## amorphous La0.16Ga0.05As0.73Te0.06
ML-DFT-HSE06 results
remark: a learned potential made the glass
predicted gap without tail states: 1.99 eV

## Y3Au3Bi4(111) slab in I-43d, #220
ML-DFT-r2SCAN results
surface energy: 0.86 J/m²

## Cs6BaF8 in Fm-3m, #225, Ba self-interstitial, under the most favorable growth conditions for the defect
ML-r²SCAN with HSE06 band edges results
remark: further charges may be stable
formation energy with Fermi level in mid gap: -2.25 eV

## YbAtF in P4/nmm, #129
ML-r²SCAN+rVV10 results
formation energy: -2.86 eV per atom

## Fm-3m PtIn2(111) on Fddd Ag2SO4(001)
ML-r²SCAN+rVV10 with HSE06 band edges results
remark: this method failed a lab check
electron barrier: 1.29 eV

## amorphous Al0.69Si0.18W0.13O1.78
ML-r²SCAN with HSE06's shift results
remark: a learned potential made the glass; this method failed a lab check
predicted Tauc gap: 4.52 eV

## AgZnAlO3 in P21/m, #11
ML-DFT-HSE06 results
predicted band gap: 2.54 eV

## HfGeO4 in P4/mmm, #123
ML-r²SCAN+U results
bulk modulus: 252 GPa